Rough figures, taken from calculations and perturbed at random

HfO2 (Pca21), complex of Si at a site normally held by Hf and the Si-on-Hf substitution at nearest-neighbour separation by approximate HSE06 => binding energy for all-neutral constituents 0.7 eV